Estimates for ideal, clean interfaces

Compound, Functional, Remark, Ideal work of separation [J m-2]
film of orthorhombic LaRh(010) on tetragonal Bi2O2Se(103), ML-r²SCAN+rVV10, this method failed a lab check: work of separation, 1.8
film of tetragonal HfH2(112) on tetragonal Nb3Si2(110), ML-r²SCAN+rVV10, -, 2.9